melt-quenched amorphous Sn0.45In0.35Zn0.2O1.625 was studied in ML-r²SCAN+rVV10 (remark: a learned potential made the glass), where its density equals 6.58 g/cm³. Within ML-r²SCAN+rVV10, melt-quenched amorphous Al0.78Si0.22OxNy (N/(N+O) = 0.27) (remark: a learned potential made the glass) is found to have a density of 3.05 g/cm³. melt-quenched amorphous Si15Te80Zr5 was studied in ML-r²SCAN+rVV10 (remark: a learned potential made the glass), where its density equals 5.07 g/cm³. melt-quenched amorphous SiO2-In2O3-WO3 (18.8 mol% WO3 and 10.5 mol% In2O3, balance SiO2) was studied in ML-r²SCAN+rVV10 (remark: a learned potential made the glass), where its density equals 3.71 g/cm³. a-Cu29Fe18P32Zr21 was studied in ML-r²SCAN (remark: a learned potential made the glass), where its density equals 6.56 g/cm³. melt-quenched amorphous PbO-GeO2-TiO2 (39 mol% GeO2 and 22 mol% TiO2, balance PbO) was studied in ML-r²SCAN+rVV10 (remark: a learned potential made the glass), where its density equals 5.94 g/cm³. melt-quenched amorphous HfO2-Al2O3-La2O3 (28.3 mol% Al2O3 and 9.7 mol% La2O3, balance HfO2) was studied in ML-r²SCAN+rVV10 (remark: a learned potential made the glass), where its density equals 6.81 g/cm³. Within ML-r²SCAN+rVV10, melt-quenched amorphous ZnO-Al2O3-SnO2-SiO2 (19 mol% Al2O3, 13.1 mol% SnO2 and 11.9 mol% SiO2, balance ZnO) (remark: a learned potential made the glass) is found to have a density of 4.54 g/cm³.